README: all listed values are machine-learned estimates of what the stated method would give and should not be cited as calculations or measurements. Some random noise has been added.

Next is the Cu(111)/RuO2(110) interface with 10.2 atoms of Cl per square nanometre (remark: this method has passed no lab check, and failed one on pairs that react), where ML-estimated r2SCAN+rVV10 puts the work of separation after relaxation at about 0.8 J m-2.
For a system consisting of a cluster of two Te and two Al substituted next to a vacancy in diamond cubic Si (Fd-3m), the ML-estimated HSE06 total binding energy (neutral cluster relative to all its separate neutral parts, positive if bound) is 7.7 eV.
For an added Ru atom on top of the layer adjacent to a single Hf adatom in ML MoTe2, we find the ML-estimated HSE06 complex binding energy (sum of the two neutral formation energies minus that of the neutral pair) to be about 2.08 eV.
The relaxed work of separation for an overlayer of Au(111) on TiN(110) with 7.3 O atoms per square nanometre at the buried interface (remark: this method has passed no lab check, and failed one on pairs that react), according to ML-estimated r2SCAN+rVV10, is 0.52 J m-2.
In the case of the Au–In complex (Au_Si–In_Si) in diamond cubic Si, the pair binding energy for neutral defects (positive if bound) from ML-estimated HSE06 is 0.6 eV.
Applied to one B atom in place of a host Si atom at the junction of ZrVSi and Si(110) (remark: an idealized interface), ML-estimated r2SCAN gives the bulk-to-interface transfer energy (dopant energy at the best interface site minus that in the semiconductor) as -1.0 eV.
For the binding energy (positive if they attract) (between neutral defects) of a Mg–Y defect pair (Mg_Si–Y_Si) in zincblende Si₀.₅Ge₀.₅ (#216, an ordered alloy), ML-estimated HSE06 yields 0.3 eV.
